Estimates for ideal, clean interfaces

Task: estimate the surrogate r2SCAN+rVV10 result for tetragonal Ni$_3$P (110)/monoclinic SrBi$_2$O$_4$ (100) (remark: this method failed a lab check: work of separation).
Answer: work of separation 0.63 J/m^2